amorphous Ta0.47Zr0.43Al0.1O2.18 was studied in ML-r2SCAN+rVV10 (remark: a learned potential made the glass), where its density ρ equals 6.6 g/cm3.

Within ML-r2SCAN+rVV10, amorphous Si67Co22B11 oxynitride with 19% N (remark: a learned potential made the glass) is found to have a density ρ of 2.8 g/cm3.

Within ML-r2SCAN+rVV10, amorphous Se0.64Sb0.14Te0.13S0.09 (remark: a learned potential made the glass) is found to have a density ρ of 4.7 g/cm3.

Within ML-r2SCAN+rVV10, amorphous Sn0.51Mg0.21In0.18Hf0.1O1.7 (remark: a learned potential made the glass) is found to have a density ρ of 6.5 g/cm3.

amorphous P0.75Si0.21Sr0.04O2.33 was studied in ML-r2SCAN+rVV10 (remark: a learned potential made the glass), where its density ρ equals 2.5 g/cm3.

amorphous silicon calcium oxynitride (Ca/(Si+Ca) = 0.39, N/(N+O) = 0.5) was studied in ML-r2SCAN+rVV10 (remark: a learned potential made the glass), where its density ρ equals 2.9 g/cm3.

Within ML-r2SCAN+rVV10, amorphous Nb24As9Ba67 (remark: a learned potential made the glass) is found to have a density ρ of 4.7 g/cm3.

amorphous La67Hf33 oxide was studied in ML-r2SCAN+rVV10 (remark: a learned potential made the glass), where its density ρ equals 7.2 g/cm3.

Within ML-r2SCAN+rVV10, amorphous Al50Ta27Hf23 oxide (remark: a learned potential made the glass) is found to have a density ρ of 6.4 g/cm3.

amorphous In0.61Zn0.25Ta0.14O1.52 was studied in ML-r2SCAN+rVV10 (remark: a learned potential made the glass), where its density ρ equals 7.0 g/cm3.

Within ML-r2SCAN+rVV10, amorphous Ta0.82Nb0.11Ga0.07O2.43 (remark: a learned potential made the glass) is found to have a density ρ of 6.9 g/cm3.

Within ML-r2SCAN+rVV10, amorphous Se0.33Te0.28Ge0.27S0.12 (remark: a learned potential made the glass) is found to have a density ρ of 4.4 g/cm3.